Hf2WN [P4/mmm]; ML-r2SCAN; σ_abs/V for a small spherical nanoparticle in water at λ = 400–700 nm: 16 μm²/μm³
ScPdIr6 [C2/m]; ML-r2SCAN; reflectivity (550 nm): 69 %